# ML estimates for materials that may not exist

ML-r2SCAN meta-GGA gives Y7Ir (P-1) a magnetic moment per atom of 0.007 Bohr magnetons per atom. ML-r2SCAN meta-GGA predicts that MgNpSc₂PoS (#2) has a C13 of 37 GPa. ML-r2SCAN meta-GGA gives Y4Zn2O (C2/m) an electronic DOS at the Fermi energy of 0.591 per eV per atom. ML-r2SCAN meta-GGA predicts that Y₂AuSn₃ (#69) has a reflectivity for light of wavelength 633 nm of 58.7 %.